Estimates, from a fitted model

ML-estimated second-order elastic constant C11 [GPa]
Mg$_{3}$Sn$_{3}$Ga$_{3}$PO$_{16}$, 210
Lu$_{2}$Mg$_{3}$O$_{12}$Si$_{3}$, 250
Ba$_{0.8}$La$_{0.2}$, 17
MoPdTi (Im-3m, #229), 280
Mn$_{1.74}$Co$_{1.26}$TeO$_{6}$, 210
Ca0.12Co0.0282Mn2.43Fe0.4418Al1.98Si3O12, 300
NiHCl$_{3}$, 52
Ca(HSe)$_{2}$, 42
CsZr$_{3}$ClO$_{9}$, 150
Ho$_{0.58}$Cr$_{0.216}$Gd$_{0.144}$Pt$_{2}$, 260
Nb$_{2}$S$_{5}$, 90
BaLiCl3, 58
Co$_{0.08}$Ni$_{0.92}$, 280
As$_{0.92}$P$_{0.08}$, 110
Nb$_{0.22}$W$_{0.78}$ (Im-3m, #229), 460
Ta$_{0.99}$Re$_{0.01}$, 270
Nb$_{0.79}$Mo$_{0.21}$, 280
TbFe₄Si₆Ga₉ (P4₂/nmc, #137), 230
FeIn$_{2}$O$_{4}$, 210
BeBi$_{4}$TeSe$_{6}$, 71
TcRu$_{3}$O$_{8}$, 330
MnZn$_{2}$Ga, 130
VAgTe$_{3}$, 72
LiInCu$_{2}$, 100